Estimated by a model fitted to DFT

Compound  Method  Remark  Result
Hf2S (0001) (P6_3/mmc)/BeSiN2 (100) (Pna2_1)  ML-predicted r²SCAN+rVV10  this method failed a lab check: work of separation  work of separation per unit area 3.3 J m-2
Mo3Si (100) (Pm-3n)/Ni2Si (001) (Pnma)  ML-predicted r²SCAN+rVV10  -  work of separation per unit area 4.7 J m-2
Ti3AlC2 (0001) (P6_3/mmc)/AlP (110) (F-43m)  ML-predicted r²SCAN+rVV10  this method failed a lab check: work of separation  work of separation per unit area 3 J m-2
Tc (0001) (P6_3/mmc)/Ir3Si (101) (I4/mcm)  ML-predicted r²SCAN+rVV10  -  work of separation per unit area 5.5 J m-2
AgInS2 (110) (I-42d)/CaSnO3 (10-14) (R-3)  ML-predicted r²SCAN+rVV10  -  work of separation per unit area 1.1 J m-2
VTc (110) (Pm-3m)/TiO (001) (C2/m)  ML-predicted r²SCAN+rVV10  -  work of separation per unit area 3.7 J m-2
Ga2O3 (10-11) (R-3c)/BaI2 (001) (Pnma)  ML-predicted r²SCAN+rVV10  -  work of separation per unit area 0.7 J m-2
WSe2 (0001) (P6_3/mmc)/Mg3Nb6O11 (0001) (P-3m1)  ML-predicted r²SCAN+rVV10  -  work of separation per unit area 0.8 J m-2
Cmce Ga(001) on P21/m PbTi3O7(001)  ML-predicted r²SCAN+rVV10  this method failed a lab check: work of separation  work of separation per unit area 0.8 J m-2
PdTe (0001) (P6_3/mmc)/ZnAs (001) (Pbca)  ML-predicted r²SCAN+rVV10  this method failed a lab check: work of separation  work of separation per unit area 1.4 J m-2
Os(0001) on ZnF2(110) (rutile structure)  ML-predicted r²SCAN+rVV10  this method failed a lab check: a work of adhesion's change between two substrates  interface separation energy 0.8 J m-2
P63/mmc NiAs(10-11) on Pm-3m NbO(100)  ML-predicted r²SCAN+rVV10  -  work of separation per unit area 3.4 J m-2
SnF4 (001) (I4/mmm)/GeO2 (100) (P4_2/mnm)  ML-predicted r²SCAN+rVV10  -  work of separation per unit area 0.2 J m-2
Cr3C2 (001) (Pnma)/NaCl (100) (Fm-3m)  ML-predicted r²SCAN+rVV10  this method failed a lab check: work of separation  work of separation per unit area 0.5 J m-2
Im-3m Li(110) on Pbcn Mo2C(010)  ML-predicted r²SCAN+rVV10  -  work of separation per unit area 2.7 J m-2
Pb(001) on Co-ended CoSi(111) (FeSi structure)  ML-predicted r²SCAN+rVV10  this method has passed no lab check, and failed one on pairs that react  interface separation energy 1.6 J m-2
Ba3Nb2O8 (0001) (R-3m)/Li2Te (111) (Fm-3m)  ML-predicted r²SCAN+rVV10  -  work of separation per unit area 0.7 J m-2
Si-ended W5Si3 (110) (W5Si3 type)/La (001) interface  ML-predicted r²SCAN+rVV10  this method has passed no lab check, and failed one on pairs that react  interface separation energy 2.7 J m-2
Fe3Si (100) (Fm-3m)/Si (110) (Fd-3m)  ML-predicted r²SCAN+rVV10  this method failed a lab check: work of separation  work of separation per unit area 3.8 J m-2
Si-ended RuSi (111) (caesium chloride type)/Sr (111) interface  ML-predicted r²SCAN+rVV10  this method has passed no lab check, and failed one on pairs that react  interface separation energy 2.7 J m-2
GeO2 (110) (P4_2/mnm)/HfO2 (110) (Fm-3m)  ML-predicted r²SCAN+rVV10  -  work of separation per unit area 1.7 J m-2
MgAl2O4 (110) (Fd-3m)/CaZrO3 (001) (Pnma)  ML-predicted r²SCAN+rVV10  -  work of separation per unit area 2.5 J m-2
Fm-3m Pd(100) on Pnnm CaBr2(010)  ML-predicted r²SCAN+rVV10  this method failed a lab check: work of separation  work of separation per unit area 0.8 J m-2
PdCoO2 (01−11) (delafossite type)/La (001) interface  ML-predicted r²SCAN+rVV10  this method has passed no lab check, and failed one on pairs that react  interface separation energy 3.9 J m-2
NdSe (100) (Fm-3m)/Ga4GeO8 (001) (C2/m)  ML-predicted r²SCAN+rVV10  this method failed a lab check: work of separation  work of separation per unit area 1.9 J m-2
PaIr3 (111) (Pm-3m)/YCu5 (0001) (P6/mmm)  ML-predicted r²SCAN+rVV10  -  work of separation per unit area 4.1 J m-2
NbN (100) (Fm-3m)/Sm (0001) (P6_3/mmc)  ML-predicted r²SCAN+rVV10  -  work of separation per unit area 2.4 J m-2
P-3m1 MgAl2C2(0001) on P4/nmm PrOBr(001)  ML-predicted r²SCAN+rVV10  -  work of separation per unit area 0.3 J m-2
Nb3Au (100) (Pm-3n)/Ir (111) (Fm-3m)  ML-predicted r²SCAN+rVV10  -  work of separation per unit area 5.2 J m-2
Y3Ge5 (010) (Fdd2)/NbRu (101) (P4/mmm)  ML-predicted r²SCAN+rVV10  -  work of separation per unit area 2.9 J m-2
Fm-3m NbN(100) on R-3m GeSb2Te4(0001)  ML-predicted r²SCAN+rVV10  this method failed a lab check: work of separation  work of separation per unit area 0.8 J m-2
ThTe (110) (Pm-3m)/TiN (100) (Fm-3m)  ML-predicted r²SCAN+rVV10  -  work of separation per unit area 1.3 J m-2